* Mo3AgGa [#63]: ML-r2SCAN root-mean-square Fermi velocity 4.52 ×10⁵ m/s
* La3Pd4Sn7 [#12]: ML-r2SCAN root-mean-square Fermi velocity 4.48 ×10⁵ m/s
* La6Zn13Cd4 [#229]: ML-r2SCAN root-mean-square Fermi velocity 2.86 ×10⁵ m/s
* SrTiRuIn2 [#123]: ML-r2SCAN root-mean-square Fermi velocity 3.45 ×10⁵ m/s
* Sr2YGeSe5 [#36]: ML-r2SCAN+rVV10 root-mean-square Fermi velocity 8.3 ×10⁵ m/s
* Ti3VReCoO [#109]: ML-r2SCAN root-mean-square Fermi velocity 2.55 ×10⁵ m/s
* Ti3V21CuBi8 [I-42m]: ML-r2SCAN root-mean-square Fermi velocity 1.45 ×10⁵ m/s
* Y3Pd8S3 [#12]: ML-r2SCAN root-mean-square Fermi velocity 3.04 ×10⁵ m/s
* ThRhIn [R3m]: ML-r2SCAN root-mean-square Fermi velocity 3.71 ×10⁵ m/s
* ScMgCuGa2 [#129]: ML-r2SCAN root-mean-square Fermi velocity 6.20 ×10⁵ m/s
* CaBiAl [#109]: ML-r2SCAN root-mean-square Fermi velocity 4.20 ×10⁵ m/s
* CoZnN4 [Cm]: ML-r2SCAN+rVV10 root-mean-square Fermi velocity 2.47 ×10⁵ m/s